Learned estimates of DFT results (not calculations):

ML-r2SCAN run on orthorhombic ZnMgGeO4 (No. 74) finished: ε∞ (r2SCAN) = 3.6
ML-HSE06, on the structure from r²SCAN+U run on cubic Be5Ta8As12O50 (No. 218) finished: high-frequency dielectric constant = 3.3
ML-r2SCAN run on monoclinic Ca6CdGeIrO11 (No. 15) finished: ε∞ (r2SCAN) = 4.5
ML-HSE06 run on orthorhombic CuCsSiTe2S (No. 20) finished: high-frequency dielectric constant = 4.9
ML-r2SCAN run on Ca2WTeO8 (I-4) finished: high-frequency dielectric constant = 3.6
ML-HSE06 run on NaNiPO4·H2O (Pmn21) finished: high-frequency dielectric constant = 2.7
ML-r2SCAN run on cubic MoSeBr (No. 216) finished: high-frequency dielectric constant = 8
ML-r²SCANh run on monoclinic Ca3GdSb3 (calcium gadolinium antimonide) (No. 9) finished: high-frequency dielectric constant = 11